Estimated by a model fitted to DFT

Calculations on Si(i) migration in wurtzite aluminum nitride (+2 charge state) with ML-predicted r2SCAN yield a migration barrier of 1.35 eV.